{"formula": "Fe8Al18Si5 (iron aluminum silicide)", "sg": "R-3", "case": "B interstitial defect (B_i), at the allowed chemical potentials that minimize its formation energy", "xc": "ML-r²SCAN with HSE06 band edges", "remark": "further charges may be stable", "formation energy for EF in the middle of the band gap [eV]": 2.5}
{"formula": "MgScZrN3 (magnesium scandium zirconium nitride)", "sg": "P3112", "case": "native N interstitial (N_i), at the allowed chemical potentials that minimize its formation energy", "xc": "ML-r²SCAN with HSE06 band edges", "remark": "further charges may be stable", "formation energy for EF in the middle of the band gap [eV]": 4.7}